Estimates, from a fitted model

For each compound: ML-estimated Vickers hardness [gigapascals]; ML-estimated thermal conductivity k [W/m·K]; ML-estimated highest zone-centre phonon frequency [cm⁻¹]
YAlB<sub>4</sub> = 21, 49, 995
SiSe<sub>0.12</sub>N<sub>1.88</sub> = 18, 27, 1234
Tl<sub>3</sub>AsSe<sub>4</sub> = 0.54, 0.34, 267
ZrPt<sub>2</sub> = 4.8, 14, 186
HoCo₄B₄ = 16, 20, 744
SmZn<sub>1.4</sub>Mg<sub>0.6</sub>Bi<sub>2</sub> (#164) = 2.0, 1.7, 233
In<sub>7.2</sub>Al<sub>0.8</sub>SbAs<sub>7</sub> = 3.5, 4.8, 320
Pt<sub>0.4</sub>Rh<sub>0.6</sub> = 1.0, 110, 225
Ti<sub>4.944</sub>Si<sub>2.736</sub>Al<sub>0.3072</sub>N<sub>0.0128</sub> = 13, 10, 459
CN<sub>2</sub> = 12, 76, 2006
YbSi = 4.8, 15, 333
Ir<sub>0.93</sub>Ca<sub>0.03</sub>Cu<sub>0.0095</sub>Ag<sub>0.0005</sub>Te<sub>1.98</sub>S<sub>0.04</sub>Bi<sub>0.01</sub> = 2.7, 3.3, 231
CoPPd = 4.1, 13, 430
BaCaGe = 1.8, 1.1, 187
CaCd(CO<sub>3</sub>)<sub>2</sub> = 3.0, 3.5, 1408
ZnLaCuS3 = 2.8, 1.0, 328
Y3Cu4Si4 (Immm) = 7.6, 26, 361
TaRh = 3.7, 41, 188
SmMnGe<sub>0.96</sub>Rh<sub>0.05</sub> = 4.6, 2.6, 246
NdFeSi3 = 5.9, 16, 433
Ga2LaTaAl4 (P4/mmm) = 5.0, 22, 358
NaRh<sub>3</sub> = 2.3, 39, 264
LaGaB<sub>2</sub>Pd<sub>0.6</sub>Pt<sub>1.4</sub> = 9, 18, 670
Ho<sub>0.03</sub>Sc<sub>0.97</sub>BO<sub>3</sub> = 8, 17, 1282
Tl<sub>4</sub>SiC<sub>4</sub> = 3.0, 8, 1006
Ga<sub>0.95</sub>TiGe<sub>0.05</sub> = 4.7, 21, 301
BrCrB<sub>4</sub> (#55) = 16, 12, 952
Pt0.9Rh0.1 = 0.9, 52, 191
PIn<sub>3</sub> = 1.5, 14, 233
Na<sub>2</sub>CeP<sub>2</sub> = 3.0, 3.1, 304
Sr2Co0.2Fe0.8TeO6 = 7.9, 3.1, 758
Ta0.3Hf0.7B2 = 20, 80, 849